Machine-learning estimates, not calculations

We ran surrogate r2SCAN on the +1 state of the Cr interstitial in α-Al2O3 and found that its migration barrier is 3.2 eV.
We ran surrogate r2SCAN on diffusing Bi interstitials in the +3 charge state in Ga2O3 [C2/m] (β-phase) and found that its migration energy is 1.29 eV.
When Fe migration by the vacancy mechanism in C [Fd-3m] (diamond-cubic, on C's site, paired with a vacancy of C, charge -1) is calculated with ML-estimated r2SCAN, the activation energy for migration is 6.82 eV.
We ran ML-estimated HSE06 on the Ta_Si-V_Si pair in the +3 charge state in 3C-SiC and found that its migration barrier is 6.16 eV.
When interstitially diffusing Pt, q = 0 in TiO2 [I41/amd] (anatase) is calculated with surrogate HSE06, the migration energy is 1.28 eV.
We ran surrogate r2SCAN on the I_S-V_S pair carrying total charge +1 in zinc-blende ZnS and found that its migration barrier is 2.7 eV.
We ran estimated r2SCAN on vacancy-mediated K diffusion in Ge [Fd-3m] (diamond-cubic, on Ge's site, paired with a vacancy of Ge, charge +1) and found that its kinetic barrier to long-range diffusion is 2 eV.
We ran ML-r2SCAN on mobile interstitial Cr in charge state +3 in BAs (zinc-blende) and found that its diffusion barrier is 2.41 eV.